{"compound": "non-crystalline Fe₇₉Ni₁₇Zr₄ (at.%)", "method": "ML-DFT-r2SCAN", "remark": "a learned potential made the glass", "mean bond length ⟨d⟩ [Å]": 2.603}
{"compound": "HfAgBi₂SeCl₉", "space_group": "#1", "method": "ML-DFT-r2SCAN", "phonon free energy at 1000 K [meV atom⁻¹]": -482}
{"compound": "SrZr₂O₅", "space_group": "#65", "method": "ML-DFT-r2SCAN", "Young's modulus (Y) [GPa]": 166}
{"compound": "NaMn(SeO₄)₂", "space_group": "#71", "method": "ML-r2SCAN+U shifted to the HSE06 gap", "long-wavelength limit of the optical refractive index n_∞": 1.80}
{"compound": "BaMn4Se8", "space_group": "F-43m", "method": "ML-DFT-r2SCAN", "reflectance at 450 nm [%]": 32.6}
{"compound": "Pd5CoIn2", "space_group": "Pbam", "method": "ML-DFT-r2SCAN", "Poisson's ratio": 0.352}
{"compound": "Na₃SnSb₃", "space_group": "#8", "method": "ML-r2SCAN+rVV10", "mass density [g/cm3]": 4.40}
{"compound": "Mg₂Pd₈In", "space_group": "#123", "method": "ML-DFT-r2SCAN", "daylight transmission at 10 nm thickness [%]": 24.2}
{"compound": "Y₄Ga₂Fe₂Cu₆Ag", "space_group": "#25", "system": "neutral V(Cu) defect, under copper-rich conditions", "method": "ML-DFT-r2SCAN", "unrelaxed formation energy E_f [eV]": 0.89}
{"compound": "Ti₃Si₃At₆Os", "space_group": "#2", "method": "ML-DFT-r2SCAN", "phonon free energy at 100 K [meV atom⁻¹]": 21.4}
{"compound": "Sc₅NbGe₆", "space_group": "#71", "method": "ML-DFT-r2SCAN", "stiffness coefficient c11 [GPa]": 173}
{"compound": "KCuSe₄", "space_group": "#19", "method": "ML-r2SCAN+rVV10", "phonon free energy at 298 K [meV atom⁻¹]": -46}
{"compound": "MgZnGa", "space_group": "#187", "method": "ML-DFT-r2SCAN", "400–700 nm absorption cross section per volume of a sphere in water in the small-particle limit [μm²/μm³]": 7.14}
{"compound": "Lu2MnTiO6", "space_group": "P21/c", "method": "ML-r2SCAN+U", "estimated a_V (lowest direct gap) [eV]": 5.45}
{"compound": "ordered Mg₀.₂₅Cd₀.₅Zn₀.₂₅S", "space_group": "#82", "method": "ML-r2SCAN+rVV10 shifted to the HSE06 gap", "constringence": 14.6}
{"compound": "AgAlSeS", "space_group": "#9", "method": "ML-DFT-r2SCAN", "largest energy harvesting figure of merit e_31,f²/ε [GPa]": 1.94}
{"compound": "Cs₃EuBr₆", "space_group": "#146", "method": "ML-r2SCAN+rVV10", "net spin moment [μB/atom]": 0.573}
{"compound": "TaTiNb₆Si₂", "space_group": "#2", "method": "ML-DFT-r2SCAN", "mean sound speed [km/s]": 3.27}
{"compound": "FrNaWF6", "space_group": "P-31c", "method": "ML-r2SCAN+U shifted to the HSE06 gap", "refractive index along the c axis at 589 nm": 1.49}
{"compound": "Tl3BiSb2S6", "space_group": "C2/m", "method": "ML-r2SCAN with spin–orbit coupling", "spin splitting Δ_CB [meV]": 0.0}
{"compound": "CoAuLa", "space_group": "#6", "method": "ML-DFT-r2SCAN", "imaginary dielectric function ε_2 (interband only) at 5 eV": 6.81}
{"compound": "Na5Pa3Te8", "space_group": "R-3m", "method": "ML-r2SCAN+rVV10", "density of states at the Fermi energy including spin-orbit interaction [per eV per atom]": 0.512}
{"compound": "PbVF", "space_group": "Cmcm", "method": "ML-r2SCAN+rVV10", "real part of the dielectric function at 633 nm": 7.8}
{"compound": "BaCr₂(SeO₃)₄", "space_group": "#2", "method": "ML-DFT-r2SCAN", "infrared intensity sum [km/mol]": 12665}
{"compound": "Ba₂IrB₁₀", "space_group": "#55", "method": "ML-DFT-r2SCAN", "interconnect figure of merit ρλ [×10⁻¹⁶ Ω m²]": 30.3}
{"compound": "NaYTe2", "space_group": "R-3m", "method": "ML-DFT-r2SCAN", "θ_Debye [K]": 220}
{"compound": "Zn₁₁Mo₃Au₂O₁₈", "space_group": "#12", "method": "ML-DFT-r2SCAN", "energy of formation including the spin-orbit interaction [eV/atom]": -1.57}
{"compound": "Cmcm Zr₃AlN(001)/P4₁2₁2 SiO₂(001) Schottky contact", "method": "ML-r2SCAN+rVV10 with HSE06 band edges", "remark": "this method failed a lab check", "p-type Schottky barrier height [eV]": 5.09}
{"compound": "Mg₂HgSe₃", "space_group": "#43", "method": "ML-DFT-r2SCAN", "largest energy harvesting figure of merit e_31,f²/ε [GPa]": 0.98}
{"compound": "Os₆GaBi₂", "space_group": "#189", "method": "ML-r2SCAN+rVV10", "magnetisation μ_0M [T]": 0.022}
{"compound": "ZnMn₄Se₅", "space_group": "#160", "method": "ML-r2SCAN+rVV10 and r2SCAN", "largest energy harvesting figure of merit e_31,f²/ε [GPa]": 0.17}
{"compound": "Pnnm OsSb₂(110) deposited on F-43m BP(110)", "method": "ML-r2SCAN+rVV10 with HSE06 band edges", "conduction band offset E_c(film) − E_c(substrate) [eV]": -1.32}